Rough figures, taken from calculations and perturbed at random.

Q: What is the approximate PBE0 (4+/3+) defect level above the top of the valence band for the C–Nb complex (CO–NbHf) in monoclinic hafnia? A: about 2.8 eV.
We report the approximate r²SCAN (+/0) defect level above the top of the valence band for the F–N complex (FO–NO) in c-indium(III) oxide as about 1.1 eV.
The approximate r²SCAN prediction for the (+/0) defect level above the top of the valence band of the Al–F complex (AlHf–FO) in HZO (Pc, ordered mixed crystal) is about -0.52 eV.
For a system consisting of the vacancy–H complex (V_Zn–H_i) in B4 zinc(II) oxide, the approximate HSE06 (+/0) defect level above the top of the valence band is about 0.54 eV.
System: the N–Y complex (NO–YHf) in HZO (Pc, ordered mixed crystal) (remark: N_O–Y_Hf(+1) is lower with its parts further apart); functional: approximate PBE0; (+/0) defect level above the top of the valence band: 2.3 eV.
The predicted (0/-) defect level above the top of the valence band for the Ge–S complex (GeSi–SO) in α-quartz silicon dioxide, using approximate PBE0, is about 7.24 eV.
Q: What is the approximate HSE06 (+/-) defect level above the top of the valence band for the N–vacancy complex (NO–VO) in alpha-stannous oxide (P4/nmm)? A: 0.0 eV.
Here the (-/3-) defect level above the top of the valence band for the N–Sr complex (NO–SrHf) in baddeleyite-type hafnia is given by approximate PBE0 as about 3.61 eV.
Checked the approximate r²SCAN (2+/+) defect level above the top of the valence band for the N–Si complex (NO–SiSc) in cubic scandia and got about 1.07 eV.
[approximate r²SCAN] The (2+/+) defect level above the top of the valence band for the Mg–Ta complex (MgHf–TaHf) in HZO (Pc, ordered mixed crystal) (remark: the host may rearrange around Mg_Hf–Ta_Hf(+2); the host may rearrange around Mg_Hf–Ta_Hf(+1)) is about 0.55 eV.
In this work, the (2-/3-) defect level above the top of the valence band for an oxygen–silicon divacancy (VO–VSi) in sinoite (disilicon dinitride oxide) (remark: v_O–v_Si(-3) may not be converged) at the approximate HSE06 level is about 4.18 eV.
